a copper(110) contact to 1L α-In2Se3 (octahedral indium down) was studied in ML-r2SCAN+rVV10, where its unrelaxed work of separation equals 1.42 J/m².

a thallium(10-10) contact to 1L h-BN was studied in ML-r2SCAN+rVV10, where its unrelaxed work of separation equals 0.26 J/m².

Within ML-r2SCAN+rVV10, a Ta2Se contact to 1L MoSSe (Se side down) is found to have a unrelaxed work of separation of 0.34 J/m².

Within ML-r2SCAN+rVV10, a chromium(100) contact to 1L tungsten disulfide is found to have a unrelaxed work of separation of 2.28 J/m².

a silver(110) contact to 1L zirconium diselenide was studied in ML-r2SCAN+rVV10, where its unrelaxed work of separation equals 0.89 J/m².

Within ML-r2SCAN+rVV10, a platinum(111) contact to 1L MoSi2N4 is found to have a unrelaxed work of separation of 0.55 J/m².

monolayer MoS2 on IrO2(110) was studied in ML-r2SCAN+rVV10, where its unrelaxed work of separation equals 0.54 J/m².

a magnesium(0001) contact to 1L zirconium trisulfide was studied in ML-r2SCAN+rVV10, where its unrelaxed work of separation equals 2.63 J/m².

Within ML-r2SCAN+rVV10, a thallium(10-10) contact to 1L phosphorene is found to have a unrelaxed work of separation of 0.48 J/m².

Within ML-r2SCAN+rVV10, a cadmium(0001) contact to 1L bismuth telluride is found to have a unrelaxed work of separation of 0.47 J/m².

Within ML-r2SCAN+rVV10, a platinum ditelluride contact to 1L molybdenum diselenide is found to have a unrelaxed work of separation of 0.28 J/m².

Within ML-r2SCAN+rVV10, a rhodium(111) contact to 1L hafnium disulfide is found to have a unrelaxed work of separation of 1.64 J/m².

monolayer Bi2Se3 on Ta(111) was studied in ML-r2SCAN+rVV10, where its unrelaxed work of separation equals 5.85 J/m².

Within ML-r2SCAN+rVV10, an antimony(01-12) contact to 1L tungsten disulfide is found to have a unrelaxed work of separation of 0.35 J/m².

Within ML-r2SCAN+rVV10, a titanium carbide (100) contact to 1L WSi2N4 is found to have a unrelaxed work of separation of 0.40 J/m².

Within ML-r2SCAN+rVV10, a tin(100) contact to 1L platinum disulfide is found to have a unrelaxed work of separation of 0.49 J/m².